{"formula": "Cu₃FeCa₃Si₂", "sg": "#189", "xc": "ML-r²SCAN", "absorptive part of the interband relative permittivity at 1.5 eV": 23.1}
{"formula": "La2Pt4InSi3", "sg": "P-4m2", "xc": "ML-r²SCAN", "absorptive part of the interband relative permittivity at 1.5 eV": 15.8}
{"formula": "Ca2Pt7Al12", "sg": "P-6", "xc": "ML-r²SCAN", "absorptive part of the interband relative permittivity at 1.5 eV": 23.5}
{"formula": "ThHfN₂", "sg": "#194", "xc": "ML-r²SCAN", "absorptive part of the interband relative permittivity at 1.5 eV": 17.8}
{"formula": "Zn₂NiLaGe", "sg": "#8", "xc": "ML-r²SCAN", "absorptive part of the interband relative permittivity at 1.5 eV": 19.2}
{"formula": "W₃Rh₂₈Ga₆InV₂", "sg": "#65", "xc": "ML-r²SCAN", "absorptive part of the interband relative permittivity at 1.5 eV": 54.1}
{"formula": "Bi₄IrNi", "sg": "#10", "xc": "ML-r²SCAN+rVV10", "absorptive part of the interband relative permittivity at 1.5 eV": 27.1}
{"formula": "MgIr2Ba3Ge2", "sg": "P3m1", "xc": "ML-r²SCAN", "absorptive part of the interband relative permittivity at 1.5 eV": 13.9}